Surrogate-model predictions for real and hypothetical materials (not simulated directly):

formula, symmetry, method, result
Y4O4S3, "P-421c, No. 114", ML-DFT-r2SCAN, ε_∞ 5.51
Li6MoN4, "P42/nmc, No. 137", ML-DFT-r2SCAN, electronic dielectric permittivity ε_el (r2SCAN meta-GGA) 4.73
GdO(OH), P21/m, ML-DFT-HSE06, ε_∞ 3.47
CsCdLiS2, "Cmme, No. 67", ML-r2SCAN and r2SCAN+rVV10, ε_∞ 4.11
K5Sr3AlAgP5, P63/mmc, ML-DFT-r2SCAN, electronic dielectric permittivity ε_el (r2SCAN meta-GGA) 6.05
Ca3Zn2O2N2, R-3m, ML-DFT-HSE06, ε_∞ 4.59
V12Si5O24, C2, ML-r2SCAN+U and HSE06, ε_∞ 5.22
CaLa2PdO5, "P4/mbm, No. 127", ML-DFT-r2SCAN, ε_∞ 5.20
SrYAlPtO6, "R3, No. 146", ML-DFT-r2SCAN, electronic dielectric permittivity ε_el (r2SCAN meta-GGA) 5.12
Sc3AsO6, "P3, No. 143", ML-DFT-r2SCAN, ε_∞ 4.40
Y2TeO6, "P321, No. 150", ML-DFT-HSE06, ε_∞ 3.46
CuPO4, "I-4, No. 82", ML-PBEsol+U, ε_∞ 7.85
Pb3SiO8, "P3221, No. 154", ML-DFT-r2SCAN, electronic dielectric permittivity ε_el (r2SCAN meta-GGA) 4.62
Ge2OF2, "C2/m, No. 12", ML-DFT-HSE06, ε_∞ 3.48
MnPtSO6, "P-31c, No. 163", ML-DFT-HSE06, ε_∞ 4.79
Ag2CdSiSe4, "I-4, No. 82", ML-DFT-r2SCAN, electronic dielectric permittivity ε_el (r2SCAN meta-GGA) 7.04
CsHfVO5, "C2, No. 5", ML-DFT-r2SCAN, electronic dielectric permittivity ε_el (r2SCAN meta-GGA) 3.56
Sr2RhSbO6, "P21/c, No. 14", ML-DFT-r2SCAN, ε_∞ 6.17
RbKUF6, P312, ML-r2SCAN+U and HSE06, ε_∞ 1.94
Si3TeSe8, "R-3m, No. 166", ML-r2SCAN and r2SCAN+rVV10, ε_∞ 11.1
BaSr2MnSe4, Cmcm, ML-DFT-r2SCAN, electronic dielectric permittivity ε_el (r2SCAN meta-GGA) 5.03
KLuMg6S8, "C2221, No. 20", ML-DFT-HSE06, ε_∞ 3.99
Ca5Ti3O13, "R-3, No. 148", ML-r2SCAN and HSE06, ε_∞ 3.70
Li2H4SeSI2, "I4/mmm, No. 139", ML-DFT-r2SCAN, electronic dielectric permittivity ε_el (r2SCAN meta-GGA) 3.51